# A fitted model's guesses for real and hypothetical materials (not simulated directly)

We ran ML-HSE06 hybrid DFT on SrBrCl2 (space group P-1, triclinic) and found that its predicted Eg^dir is 3.55 eV.
When C7H8Sb2S (space group Cm) is calculated with ML-HSE06 hybrid DFT, the predicted Eg^dir is 2.96 eV.
We ran ML-HSE06 hybrid DFT on CaZr2O5 (space group P21/c, monoclinic) and found that its predicted Eg^dir is 5.40 eV.
When ZnBe(SO4)2 (space group P-4, tetragonal) is calculated with ML-HSE06 hybrid DFT, the predicted Eg^dir is 7.56 eV.
When Zn4S7Se (space group P-1) is calculated with ML-HSE06 hybrid DFT, the predicted Eg^dir is 2.47 eV.
We ran ML-r2SCAN meta-GGA on ZnAl2Se2S2 (space group C2, monoclinic) and found that its predicted Eg^dir is 3.12 eV.
We ran ML-HSEsol on Sr2LuReO6 (space group P21/c) and found that its predicted Eg^dir is 1.28 eV.
We ran ML-r2SCAN+rVV10 on Mg6HgMoBr2O9 (space group P21/m, monoclinic) and found that its predicted Eg^dir is 1.61 eV.
When Ga4Pt5O16 (space group C2/m) is calculated with ML-r2SCAN meta-GGA, the predicted Eg^dir is 1.93 eV.
We ran ML-HSE06 hybrid DFT on Rb8Zn3Cd9Te4S12 (space group Pc, monoclinic) and found that its predicted Eg^dir is 2.29 eV.
When HgIr2O4 (space group Pnma, orthorhombic) is calculated with ML-HSE06 hybrid DFT, the predicted Eg^dir is 1.81 eV.
When KMn4(VO4)3 (space group Ima2, orthorhombic) is calculated with ML-r2SCAN+U, the predicted Eg^dir is 1.34 eV.
We ran ML-r2SCAN+U+rVV10 on MgNi3O7 (space group R-3, rhombohedral) and found that its predicted Eg^dir is 1.69 eV.
We ran ML-HSE06 hybrid DFT on NpSiO4 (space group I41/amd, tetragonal) and found that its predicted Eg^dir is 3.69 eV.
We ran ML-HSE06 hybrid DFT on BaAl2C2 (space group Amm2, orthorhombic) and found that its predicted Eg^dir is 1.19 eV.
We ran ML-HSE06 hybrid DFT on Cs6Te3Mo2Pb3Se9 (space group P21/m) and found that its predicted Eg^dir is 1.47 eV.